Crystal	Theory	Remark	ΦBn [eV]
cubic nickel(100) deposited on cubic sodium chloride (110), coincidence cell 2	ML-r2SCAN+rVV10 with HSE06 band edges	this method failed a lab check	1.94
cubic HfIr3(111) deposited on cubic boron arsenide (110)	ML-r2SCAN+rVV10 with HSE06 band edges	this method failed a lab check	1.26
orthorhombic copper diselenide (010) deposited on tetragonal tellurium dioxide (100)	ML-r2SCAN+rVV10 with HSE06 band edges	this method failed a lab check	2.68
cubic LaPd3(110) deposited on Tl3As(0001) (P63/mmc)	ML-r2SCAN+rVV10 with HSE06 band edges	this method failed a lab check	-0.03
tetragonal Hf3Si2(100) deposited on monoclinic lanthanum tantalate (001)	ML-r2SCAN+rVV10 with HSE06 band edges	this method failed a lab check	0.74
Fm-3m Al(111) on I-42m Cu2WS4(001)	ML-r2SCAN+rVV10 with HSE06 band edges	this method failed a lab check	0.55
orthorhombic tungsten diphosphide (021) deposited on orthorhombic potassium peroxide (010), coincidence cell 2	ML-r2SCAN+rVV10 with HSE06 band edges	this method failed a lab check	3.23
orthorhombic copper monotelluride (001) deposited on tetragonal zinc tin antimonide (110)	ML-r2SCAN+rVV10 with HSE06 band edges	this method failed a lab check	0.41
cubic gold(100) deposited on rhombohedral indium fluoride (0001)	ML-r2SCAN+rVV10 with HSE06 band edges	this method failed a lab check	1.79
tetragonal Gd2BiO2(001) deposited on tetragonal AlGaAs2(001) [zincblende (100)]	ML-r2SCAN+rVV10 with HSE06 band edges	this method failed a lab check; 4f levels left out	0.88
P42/mnm IrO2(100) on C2/c Ta2O5(110)	ML-r2SCAN+rVV10 with HSE06 band edges	this method failed a lab check	2.52
tantalum nitride (10-10) (P-6m2) deposited on cubic sodium fluoride (100), coincidence cell 2	ML-r2SCAN+rVV10 with HSE06 band edges	this method failed a lab check	4.73
P21/m TaSe3(001) on P42/mnm MnF2(100)	ML-r2SCAN+rVV10 with HSE06 band edges	this method failed a lab check	2.75
P63/mmc MnSb(10-10) on R-3m Sb2Te2Se(0001)	ML-r2SCAN+rVV10 with HSE06 band edges	this method failed a lab check	-0.13
P4/nmm TaMoN(001) on Pmc21 ScAlN2(110) [wurtzite (10-10)]	ML-r2SCAN+rVV10 with HSE06 band edges	this method failed a lab check	1.54
hexagonal yttrium disilicide (11-20) deposited on cubic indium phosphide (110)	ML-r2SCAN+rVV10 with HSE06 band edges	this method failed a lab check	0.35
orthorhombic nickel diantimonide (010) deposited on rhombohedral tellurium trioxide (01-12), coincidence cell 2	ML-r2SCAN+rVV10 with HSE06 band edges	this method failed a lab check	0.02
cubic palladium(111) deposited on cubic rubidium hydride (100)	ML-r2SCAN+rVV10 with HSE06 band edges	this method failed a lab check	0.73
cubic titanium nitride (100) deposited on tetragonal silver orthosilicate (110)	ML-r2SCAN+rVV10 with HSE06 band edges	this method failed a lab check	0.27
hexagonal molybdenum phosphide (10-11) deposited on cubic magnesium phosphide (110)	ML-r2SCAN+rVV10 with HSE06 band edges	this method failed a lab check	0.45
hexagonal tantalum disulfide (0001) deposited on orthorhombic phosphorus(010)	ML-r2SCAN+rVV10 with HSE06 band edges	this method failed a lab check	0.54
hexagonal tantalum disilicide (10-11) deposited on cubic gallium nitride (110)	ML-r2SCAN+rVV10 with HSE06 band edges	this method failed a lab check	0.72
Im-3m Ta(100) on C2/c GdNbO4(010)	ML-r2SCAN+rVV10 with HSE06 band edges	this method failed a lab check; 4f levels left out	0.76
hexagonal tantalum disilicide (10-10) deposited on monoclinic scandium niobate (010)	ML-r2SCAN+rVV10 with HSE06 band edges	this method failed a lab check	0.68
orthorhombic copper monotelluride (001) deposited on cubic gallium phosphide (100), coincidence cell 3	ML-r2SCAN+rVV10 with HSE06 band edges	this method failed a lab check	2.04
hexagonal nickel arsenide (10-11) deposited on rhombohedral strontium cyanamide (01-12)	ML-r2SCAN+rVV10 with HSE06 band edges	this method failed a lab check	2.22
cubic ZrRh3(110) deposited on cubic cadmium selenide (110), coincidence cell 3	ML-r2SCAN+rVV10 with HSE06 band edges	this method failed a lab check	-0.12
Pm-3m NiAl(110) on Pmc21 AlInN2(010) [wurtzite (10-10)]	ML-r2SCAN+rVV10 with HSE06 band edges	this method failed a lab check	0.64
orthorhombic Nb2B3(010) deposited on tetragonal lanthanum fluorosulfide (001)	ML-r2SCAN+rVV10 with HSE06 band edges	this method failed a lab check	-0.17
tetragonal Mn2Au(001) deposited on trigonal SrMg2Bi2(0001)	ML-r2SCAN+rVV10 with HSE06 band edges	this method failed a lab check	0.43
tetragonal platinum manganese (110) deposited on tetragonal InGaAs2(100) [zincblende (110)]	ML-r2SCAN+rVV10 with HSE06 band edges	this method failed a lab check	-0.08
tetragonal Ti5Se4(100) deposited on rhombohedral barium hexafluorosilicate (10-10)	ML-r2SCAN+rVV10 with HSE06 band edges	this method failed a lab check	3.05